Estimates for ideal, clean interfaces

compound  functional  remark  result
orthorhombic SrSn(111) on top of tetragonal WSi2(001)  ML-predicted r2SCAN+rVV10  -  work per unit area to separate the interface into two free surfaces 1.73 J m⁻²
pyrochlore Bi2Ru2O7(100) on top of hexagonal AlN(11-20)  ML-predicted r2SCAN+rVV10  this method failed a lab check: work of separation  work per unit area to separate the interface into two free surfaces 2.23 J m⁻²
α-Ga(100) on top of rhombohedral Bi2Te3(0001)  ML-predicted r2SCAN+rVV10  this method failed a lab check: work of separation  work per unit area to separate the interface into two free surfaces 0.45 J m⁻²
trigonal Sc2C(01-11) on top of orthorhombic RuB2(110)  ML-predicted r2SCAN+rVV10  -  work per unit area to separate the interface into two free surfaces 4.09 J m⁻²
pyrite-type PdSb2(100) on top of cubic LaCd(100)  ML-predicted r2SCAN+rVV10  -  work per unit area to separate the interface into two free surfaces 2.24 J m⁻²
hexagonal BaNiO3(11-20) on top of tetragonal CaO2(001)  ML-predicted r2SCAN+rVV10  -  work per unit area to separate the interface into two free surfaces 0.92 J m⁻²
orthorhombic Te2SO7(010) on top of cubic AgBr(100)  ML-predicted r2SCAN+rVV10  -  work per unit area to separate the interface into two free surfaces 0.16 J m⁻²
orthorhombic VB(010) on top of tetragonal YB4(100)  ML-predicted r2SCAN+rVV10  -  work per unit area to separate the interface into two free surfaces 2.94 J m⁻²
Hf(0001) on K-ended KMgF3(001) (cubic perovskite structure)  ML-predicted r2SCAN+rVV10  this method failed a lab check: a work of adhesion's change between two substrates  reversible work per unit area to separate the interface into two free surfaces 0.56 J m⁻²
cubic NiAl(110) on top of spinel Co3O4(110)  ML-predicted r2SCAN+rVV10  this method failed a lab check: work of separation  work per unit area to separate the interface into two free surfaces 2.27 J m⁻²
hexagonal Y5Ge3(10-10) on top of MAX-phase Zr2InN(0001)  ML-predicted r2SCAN+rVV10  -  work per unit area to separate the interface into two free surfaces 3.07 J m⁻²
orthorhombic CrB(111) on top of orthorhombic Sr2PdO3(101)  ML-predicted r2SCAN+rVV10  this method failed a lab check: work of separation  work per unit area to separate the interface into two free surfaces 0.98 J m⁻²
hexagonal Be(0001) on top of cubic Laves phase PrPt2(100)  ML-predicted r2SCAN+rVV10  -  work per unit area to separate the interface into two free surfaces 3.21 J m⁻²
tetragonal SnO(001) on top of orthorhombic CuSbS2(001)  ML-predicted r2SCAN+rVV10  -  work per unit area to separate the interface into two free surfaces 0.37 J m⁻²
R-3m GaGeTe(0001) on I4/mmm Ba3In2O6(001)  ML-predicted r2SCAN+rVV10  -  work per unit area to separate the interface into two free surfaces 0.28 J m⁻²
orthorhombic VB(010) on top of orthorhombic Ba2PdF6(100)  ML-predicted r2SCAN+rVV10  this method failed a lab check: work of separation  work per unit area to separate the interface into two free surfaces 1.75 J m⁻²
hexagonal SrAg5(0001) on top of orthorhombic LaRh(001)  ML-predicted r2SCAN+rVV10  -  work per unit area to separate the interface into two free surfaces 1.86 J m⁻²
rhombohedral MgB9N(0001) on top of hexagonal BeO(0001)A  ML-predicted r2SCAN+rVV10  -  work per unit area to separate the interface into two free surfaces 2.94 J m⁻²
tetragonal Ti2N(110) on top of tetragonal TaAs(103)  ML-predicted r2SCAN+rVV10  -  work per unit area to separate the interface into two free surfaces 3.32 J m⁻²
Pm-3m ScPd3(110) on Cmcm Hf3AlN(010)  ML-predicted r2SCAN+rVV10  -  work per unit area to separate the interface into two free surfaces 4.43 J m⁻²
tetragonal HfH2(112) on top of rhombohedral RbYS2(10-11)  ML-predicted r2SCAN+rVV10  this method failed a lab check: work of separation  work per unit area to separate the interface into two free surfaces 0.87 J m⁻²
rhombohedral Cs2O(0001) on top of trigonal SrMg2N2(10-11)  ML-predicted r2SCAN+rVV10  -  work per unit area to separate the interface into two free surfaces 0.22 J m⁻²
fcc Al(111) on top of tetragonal HfO2(001)  ML-predicted r2SCAN+rVV10  this method failed a lab check: work of separation  work per unit area to separate the interface into two free surfaces 1.22 J m⁻²
cubic Fe3O4(100) on top of tetragonal AlInAs2(001) [zincblende (100)]  ML-predicted r2SCAN+rVV10  this method failed a lab check: work of separation  work per unit area to separate the interface into two free surfaces 1.06 J m⁻²